tetragonal As₄Ca₂MoNi₃ (P-4m2) by ML-DFT-r2SCAN → resistivity–mean free path product along the worst axis 102 ×10⁻¹⁶ Ω m²
tetragonal PtRhU₆ (I4/mmm) by ML-DFT-r2SCAN → resistivity–mean free path product along the worst axis 23.8 ×10⁻¹⁶ Ω m²
orthorhombic AlCuTm₃ (Pmm2) by ML-DFT-r2SCAN → resistivity–mean free path product along the worst axis 47.7 ×10⁻¹⁶ Ω m²
rhombohedral CCu₂Hf₃Ta₃ (R-3) by ML-DFT-r2SCAN → resistivity–mean free path product along the worst axis 25.1 ×10⁻¹⁶ Ω m²
monoclinic Bi₃Cu₂GaPd₅ (Cm) by ML-DFT-r2SCAN → resistivity–mean free path product along the worst axis 23.8 ×10⁻¹⁶ Ω m²
tetragonal Bi₅Ca₈Sb₇Ti₂ (P4/mmm) by ML-r2SCAN+rVV10 → resistivity–mean free path product along the worst axis 335 ×10⁻¹⁶ Ω m²
monoclinic Ag₁₀NiPdY₁₂ (P2/c) by ML-DFT-r2SCAN → resistivity–mean free path product along the worst axis 20.2 ×10⁻¹⁶ Ω m²
monoclinic As₂Ni₂Pd₃ (C2/m) by ML-DFT-r2SCAN → resistivity–mean free path product along the worst axis 17.8 ×10⁻¹⁶ Ω m²
tetragonal NbNi₄Pt₄ (I4/mmm) by ML-DFT-r2SCAN → resistivity–mean free path product along the worst axis 11.0 ×10⁻¹⁶ Ω m²
tetragonal Ru₈Si (I4/mmm) by ML-DFT-r2SCAN → resistivity–mean free path product along the worst axis 11.3 ×10⁻¹⁶ Ω m²
tetragonal BaCa₂Zn (P4mm) by ML-DFT-r2SCAN → resistivity–mean free path product along the worst axis 30.9 ×10⁻¹⁶ Ω m²
orthorhombic NYZr (Pmn2₁) by ML-DFT-r2SCAN → resistivity–mean free path product along the worst axis 49.3 ×10⁻¹⁶ Ω m²